Machine-learning estimates, not calculations

With estimated HSE06, we obtain for P on C's site next to a vacancy of Si in 4H-SiC (P63mc) a pair binding energy (positive means attraction) for Fermi energy at the conduction band edge of 3.77 eV.

Calculations on substitutional Fe on the Al site adjacent to substitutional Be on the Al site in sapphire (aluminum oxide) with ML-predicted HSE06 yield a pair binding energy (positive means attraction) for Fermi energy at the valence band edge of -0.64 eV.

With estimated HSE06, we obtain for an interstitial N atom adjacent to an interstitial N atom in monoclinic hafnia a pair binding energy (positive means attraction) for neutral defects of 1.87 eV.

Calculations on a substitutional Sn dopant adjacent to a substitutional Cl dopant in silicon-I with ML-HSE06 yield a pair binding energy (positive means attraction) for neutral defects of 0.49 eV.

With ML-predicted HSE06, we obtain for an interstitial Be atom adjacent to an interstitial Be atom in alpha-gallium nitride a pair binding energy (positive means attraction) for neutral defects of -0.05 eV.